Machine-learning estimates for real and hypothetical materials (not calculations):

When the (130) surface of MnSb3O8 (Cmmm) is calculated with ML-r2SCAN+rVV10, the surface energy γ is 0.87 J/m2.